# Estimates from a network trained on simulations for known or invented materials (not calculations)

Crystal, Symmetry, Functional, Formation energy [eV per atom]
Ag2ZnGa, Fm-3m, ML-r2SCAN, 0.02
FrBe3Pb2F11, P21/c, ML-r2SCAN+rVV10, -3.21
Ni8Rh15TiO32, Cm, ML-r2SCAN+U, -1.12
Y2VW9, P4/mmm, ML-r2SCAN, 0.19
AgSr2CuTi2Ta2O12, P42/n, ML-r2SCAN, -2.86
Ba2AsO3N, Pbca, ML-HSE06, -1.93
Sr3MgO, Pm-3m, ML-HSE06, -1.06
Y2MgCo2, C2/c, ML-r2SCAN, -0.02